{"formula": "R-3m CdCl₂(0001) on a Fm-3m YN(100) substrate", "xc": "ML-r²SCAN+rVV10", "remark": "this method failed a lab check", "work of separation [J/m²]": 0.37}
{"formula": "P4/nmm LiOH(001) on a P6₃/mmc PtSb(10-11) substrate", "xc": "ML-r²SCAN+rVV10", "remark": "this method failed a lab check", "work of separation [J/m²]": 0.45}